{"compound": "rhombohedral Hf2La6AuN9", "space_group": "R-3m, no. 166", "system": "(0001)-oriented surface", "method": "ML-r²SCAN", "valence band maximum below the vacuum level [eV]": 4.19}
{"compound": "amorphous H16N16Zn68 (ρ = 2.592 g/cm³)", "method": "ML-r²SCAN+rVV10", "remark": "a learned potential made the glass", "energy of formation ΔE_f [eV atom⁻¹]": 0.09}
{"compound": "AgTaO3/SrSnO3 on BiAlO3(001)", "method": "an ML model of a dielectric-dependent hybrid + spin-orbit coupling", "remark": "this method failed a lab check", "valence band offset of AgTaO3 with respect to SrSnO3 [eV]": 1.48}
{"compound": "monoclinic BiAs3Se6", "space_group": "P21/m, no. 11", "system": "(10-2)-oriented surface", "method": "an ML model of the study of adsorption in HSE06 (starting from r²SCAN+rVV10's structures)", "ΔE_ads(CO) at the HSE06 level [eV]": 0.02}
{"compound": "orthorhombic Pt5Ca2B4", "space_group": "Fmmm, no. 69", "system": "(111)-oriented surface", "method": "ML-r²SCAN", "E_vac − E_F [eV]": 3.76}
{"compound": "CaNb2O4 (100) grown on Rb2P3 (111)", "method": "ML-r²SCAN+rVV10 with HSE06 band edges", "valence band offset of CaNb2O4 with respect to Rb2P3 [eV]": 0.47}
{"compound": "amorphous Al58N37Hf5 oxide", "method": "ML-r²SCAN", "remark": "a learned potential made the glass", "zero-frequency dielectric constant": 8.5}
{"compound": "trigonal Ga3Cu2", "space_group": "P-3m1, no. 164", "system": "(0001)-oriented surface", "method": "ML-RPBE", "E_vac − E_F [eV]": 4.25}
{"compound": "amorphous Ge0.5Ta0.5O1.93N0.21 on 4H-SiC", "method": "ML-r²SCAN with hybrid band edges", "remark": "a learned potential made the glass; this method failed a lab check", "CBO (Ge0.5Ta0.5O1.93N0.21 relative to 4H-SiC) [eV]": 0.47}
{"compound": "rhombohedral ZrHfPb2O6", "space_group": "R3, no. 146", "system": "(3-1-24)-oriented surface, from the bulk band edges", "method": "ML-r²SCAN", "valence band maximum below the vacuum level [eV]": 5.81}
{"compound": "orthorhombic Cd2MgTe3", "space_group": "Imm2, no. 44", "method": "ML-r²SCAN+rVV10, quasi-harmonic to first order", "r2SCAN-calculated average linear thermal expansivity at T = 300 K [10⁻⁶/K]": 4.8}
{"compound": "tetragonal Co2ScFrF12", "space_group": "P42/mcm, no. 132", "method": "ML-r²SCAN+U", "compression modulus [GPa]": 34.5}
{"compound": "tetragonal CaZn2AgSe4", "space_group": "I-42m, no. 121", "method": "ML-r²SCAN", "compression modulus [GPa]": 51.2}
{"compound": "orthorhombic Sn2Ca5As6", "space_group": "Pbam, no. 55", "method": "ML-r²SCAN", "compression modulus [GPa]": 46.6}
{"compound": "CaCl2 (100) grown on Li3Sb (100), coincidence cell 3", "method": "ML-r²SCAN+rVV10 with HSE06 band edges", "valence band offset of CaCl2 with respect to Li3Sb [eV]": -5.25}
{"compound": "4H-SiC/a-Hf0.8B0.2O1.9 interface", "method": "ML-r²SCAN with hybrid band edges", "remark": "a learned potential made the glass; this method failed a lab check", "CBO (Hf0.8B0.2O1.9 relative to 4H-SiC) [eV]": 1.12}
{"compound": "RbBr (100) grown on LiF (100)", "method": "ML-r²SCAN+rVV10 with HSE06 band edges", "valence band offset of RbBr with respect to LiF [eV]": 2.94}
{"compound": "RuZn3 deposited on Ge (110)", "method": "ML-r²SCAN with HSE06 band edges", "remark": "this method failed a lab check", "electron injection barrier [eV]": 0.57}
{"compound": "Zn(OLi)2·Li2O", "space_group": "P1", "method": "ML-r²SCAN", "high-frequency dielectric constant": 3.05}
{"compound": "SrY2O4 (001) on a FeF2 (001) substrate", "method": "ML-r²SCAN+rVV10", "remark": "this method failed a lab check", "ideal work of separation [J m⁻²]": 1.43}
{"compound": "Zr7Mn4Zn4Ga", "space_group": "Cm", "method": "ML-r²SCAN", "free-carrier plasma frequency [eV]": 1.76}
{"compound": "AgGaTe2 (101) on a Cu (110) substrate, coincidence cell 2", "method": "ML-r²SCAN+rVV10", "remark": "this method failed a lab check", "ideal work of separation [J m⁻²]": 1.59}
{"compound": "tetragonal Ga2ZnO4", "space_group": "I-4, no. 82", "system": "Vac_Zn", "method": "ML-HSE06", "remark": "further charges may be stable", "transition level ε(0/1-) measured from the VBM [eV]": 1.38}
{"compound": "orthorhombic GeSbSe", "space_group": "Pnna, no. 52", "system": "(010)-oriented surface, from the bulk band edges", "method": "ML-HSE06", "valence band maximum below the vacuum level [eV]": 5.73}
{"compound": "orthorhombic NbHfC", "space_group": "Imma, no. 74", "method": "ML-PBEsol", "rigidity modulus [GPa]": 87}
{"compound": "Nb4N5 deposited on InGaP2 (001)", "method": "ML-r²SCAN", "areal energy density of the interface [J m⁻²]": 1.47}
{"compound": "monoclinic Ba2OHCl", "space_group": "P21/m, no. 11", "method": "ML-r²SCAN+rVV10", "E_f [eV atom⁻¹]": -2.27}
{"compound": "monoclinic TiYAsO5", "space_group": "P21/c, no. 14", "method": "ML-r²SCAN+rVV10", "E_f [eV atom⁻¹]": -2.92}
{"compound": "RbSbSe2", "space_group": "R-3m", "system": "(10-14) surface", "method": "ML-r²SCAN+rVV10", "valence band maximum below the vacuum level [eV]": 4.13}
{"compound": "orthorhombic ordered Zr0.25Ti0.75C", "space_group": "Cmmm, no. 65", "method": "ML-r²SCAN", "estimated E_g [eV]": 0.00}
{"compound": "BaLa3Sm2ScSnO12", "space_group": "P1", "system": "(001) surface", "method": "ML-r²SCAN", "surface energy σ [J m⁻²]": 1.15}
{"compound": "Cu(111) on Ti-ended Ti2SC(0001) (211 MAX structure)", "method": "ML-r²SCAN+rVV10", "remark": "this method failed a lab check", "ideal work of separation [J m⁻²]": 4.08}